Estimates for ideal, clean interfaces

| formula | functional | remark | result |
|---|---|---|---|
| cubic MgCu2(110) grown on trigonal SiO2(10-11) | ML-estimated r2SCAN+rVV10 | this method failed a lab check: work of separation | ideal work of separation (W_sep) 2.72 J/m² |
| cubic Ti3AlN(100) grown on cubic SrS(100) | ML-estimated r2SCAN+rVV10 | this method failed a lab check: work of separation | ideal work of separation (W_sep) 1.19 J/m² |
| R-3m Bi2Te2S(0001) on Fm-3m ZrO2(111) | ML-estimated r2SCAN+rVV10 | - | ideal work of separation (W_sep) 0.28 J/m² |
| Immm V3B4(112) on Fm-3m KCl(100) | ML-estimated r2SCAN+rVV10 | this method failed a lab check: work of separation | ideal work of separation (W_sep) 0.52 J/m² |
| I4/mmm Ca4Bi2O(001) on P42/mnm NiF2(100) | ML-estimated r2SCAN+rVV10 | - | ideal work of separation (W_sep) 1.02 J/m² |
| bismite-type Bi2O3(010)–Cu(111) interface | ML-estimated r2SCAN+rVV10 | this method failed a lab check: a work of adhesion's change between two substrates | separation work 0.74 J/m² |
| cubic Ir(100) grown on cubic TmTl(111) | ML-estimated r2SCAN+rVV10 | - | ideal work of separation (W_sep) 4.06 J/m² |
| I4/mcm CuAl2(101) on Pm-3m NbRh3(100) | ML-estimated r2SCAN+rVV10 | - | ideal work of separation (W_sep) 4.62 J/m² |
| Pm-3m Sc3InN(100) on Fd-3m YRh2(111) | ML-estimated r2SCAN+rVV10 | - | ideal work of separation (W_sep) 3.03 J/m² |
| 4H SiC(0001)B grown on trigonal CaO2H2(0001) | ML-estimated r2SCAN+rVV10 | - | ideal work of separation (W_sep) 3.98 J/m² |
| cubic Fe4N(100) grown on hexagonal Zr(10-11) | ML-estimated r2SCAN+rVV10 | - | ideal work of separation (W_sep) 4.01 J/m² |
| rock salt-type NaCl(001)–NiAl(110) interface | ML-estimated r2SCAN+rVV10 | this method failed a lab check: a work of adhesion's change between two substrates | separation work 0.34 J/m² |
| Mg-terminated cubic perovskite-type KMgF3(001)–Sc(0001) interface | ML-estimated r2SCAN+rVV10 | this method failed a lab check: a work of adhesion's change between two substrates | separation work 0.9 J/m² |
| hexagonal Sc5Si3(10-10) grown on rhombohedral CaSnF6(01-12) | ML-estimated r2SCAN+rVV10 | this method failed a lab check: work of separation | ideal work of separation (W_sep) 4.18 J/m² |
| cubic V(110) grown on cubic Yb(110) | ML-estimated r2SCAN+rVV10 | - | ideal work of separation (W_sep) 2.04 J/m² |
| cubic LaRh2(100) grown on cubic LaMg2(100) | ML-estimated r2SCAN+rVV10 | - | ideal work of separation (W_sep) 2.96 J/m² |